# Neural-network predictions for known or invented materials (not first-principles results)

Crystal	Space group	Case	Functional	Remark	Result
trigonal RuCoAl intermetallic	P3m1	-	ML-r2SCAN, quasi-harmonic to first order	-	r2SCAN-calculated average linear thermal expansivity at T = 300 K 9.1 ppm/°C
Pmc21 ScAlN2(100) [wurtzite (11-20)] on F-43m BN(110)	-	-	ML-r2SCAN+rVV10 with HSE06 band edges	-	VBM of ScAlN2 relative to BN 0.43 eV
BaMg2Bi2 (0001) grown on cubic GeTe (100), lattice match 2	-	-	ML-r2SCAN+rVV10 with HSE06 band edges	-	VBM of BaMg2Bi2 relative to GeTe 0.17 eV
Al3GaAs4	P-43m	Al migration by the vacancy mechanism, charge: 3, path: the easiest	ML-r2SCAN+rVV10 on a learned potential's paths	-	migration barrier 1.80 eV
Au (100)–MoSSe monolayer (S side down) interface	-	-	ML-r2SCAN+rVV10	-	work per unit area to rigidly separate the interface 0.76 J m-2
amorphous 54.9SiO2-41.5SrO-3.6La2O3 (mol%)	-	-	ML-r²SCAN	a learned potential made the glass	predicted bandgap energy with band tails included 4.34 eV
amorphous Si84Sb16 oxide	-	-	ML-r2SCAN with HSE06's shift	a learned potential made the glass; this method failed a lab check	predicted Eg (Tauc) 5.14 eV
triclinic calcium zinc selenide CaZn3Se4	P-1	-	ML-r2SCAN, quasi-harmonic to first order	-	r2SCAN-calculated average linear thermal expansivity at T = 300 K 10.9 ppm/°C
amorphous Ge41As20Se39	-	-	ML-r²SCAN	a learned potential made the glass	static relative permittivity 17.6
orthorhombic CaSc12Ga2Ni6 intermetallic	Imm2	-	ML-r²SCAN	-	ωp 1.57 eV
Ta3VCr2S5	I-4	neutral S vacancy, S-rich	ML-r²SCAN	-	formation energy 3.64 eV
tetragonal Hf2Pd9Bi intermetallic	P-4m2	-	ML-r²SCAN	-	ωp 2.92 eV
Y6Zr4Ge5Te2Se	R3m	(10-14) surface	ML-r²SCAN	-	specific surface energy 1.05 J m-2
rhombohedral BAsSe3	R-3	-	ML-r2SCAN+rVV10	without LO-TO splitting	highest phonon wavenumber at q = 0 (without LO–TO splitting) 761 cm⁻¹
Mg2In2Ge3	P-421m	-	ML-r²SCAN	-	formation energy from the elements -0.03 eV per atom
TlNa2LiBr4	Cm	-	ML-r2SCAN+rVV10	-	predicted VBM–CBM gap 3.89 eV
Tc (0001) contact on AlInN2 (110) [wurtzite (10-10)]	-	-	ML-r2SCAN+rVV10 with HSE06 band edges	this method failed a lab check	electron barrier height 0.32 eV
tetragonal Sr8Ag intermetallic	I4/mmm	-	ML-r²SCAN	-	ωp 2.40 eV
rhombohedral rubidium niobium tantalum nitride RbNb5Ta2N8	R-3m	-	ML-r²SCAN	-	predicted VBM–CBM gap 0.00 eV
trigonal sodium palladium fluoride Na2PdF6	P321	-	ML-HSE06	-	predicted VBM–CBM gap 4.51 eV
LiZrTe2	P-3m1	-	ML-r²SCAN	-	bulk modulus 43.8 GPa
Cu (111) deposited on Mn5Si3-structured Ti5Si3 (10−10)	-	-	ML-r2SCAN+rVV10	this method failed a lab check	ideal work of separation 3.42 J m-2
monoclinic copper platinum oxide CuPt2O3	P2/m	-	ML-r2SCAN+U	-	modulus of rigidity (G) 46.9 GPa
monoclinic CsAgB2F8	P2_1/c	temperature: 300 K	ML-r²SCAN	-	lattice thermal conductivity without isotope scattering 0.51 W m⁻¹ K⁻¹
KW4O12	Im-3m	neutral O vacancy, O-rich	ML-r²SCAN	-	formation energy 4.77 eV
monoclinic rubidium oxide Rb9O2(10-2) surface	P2_1/m	-	ML-r2SCAN+rVV10	-	specific surface energy 0.09 J m-2
tetragonal CuSmCaO3Cl	P4/nmm	-	ML-HSE06	4f levels left out	predicted VBM–CBM gap 2.83 eV
TaCr2 contact on CdSe (0001)	-	-	ML-r2SCAN with HSE06 band edges	this method failed a lab check	electron barrier height -0.40 eV
DyNi4In	F-43m	-	ML-r²SCAN	-	modulus of rigidity (G) 61 GPa
rhombohedral Ge2Zn2O3	R-3m	-	ML-r²SCAN	-	formation energy from the elements -1.13 eV per atom
VPd3 on ZnTe(001)	-	-	ML-r²SCAN	-	interfacial energy 0.60 J m-2
monoclinic rubidium thorium plutonium selenide Rb3ThPu2Se6	C2/m	-	ML-HSE06	-	predicted VBM–CBM gap 0.00 eV